Estimates, from a fitted model

For each compound: ML-estimated band gap [electron volts]; ML-estimated formation enthalpy per atom [eV/atom]; ML-estimated rigidity modulus [GPa]; ML-estimated atomic volume Ω [Å³ per atom]; ML-estimated thermal conductivity [W/(cm K)]
KPd3O4 | 0.31, -0.85, 45.0, 13.18, 0.072
Sr$_{3}$Li$_{6}$P$_{4}$S$_{16}$ | 3.73, -1.26, 18.3, 21.4, 0.0137
Sb$_{1.96}$Gd$_{0.04}$S$_{3}$ | 1.64, -0.32, 16.4, 24.4, 0.0105
Sn0.22Pb0.78Se | 0.05, -0.48, 26.1, 28.5, 0.0130
SbPdO$_{3}$ | 1.93, -1.18, 36.2, 13.70, 0.071
Tb$_{2}$Ta$_{2}$NiMoO$_{11}$ | 2.33, -2.96, 73, 11.95, 0.0181
In$_{0.8256}$Ga$_{0.8944}$Ge$_{0.26}$S$_{3}$ | 2.90, -0.80, 19.5, 23.3, 0.0127
Rb$_{3}$Sb$_{2}$Br$_{3.7}$I$_{5.3}$ | 2.09, -1.05, 6.8, 41.5, 0.00314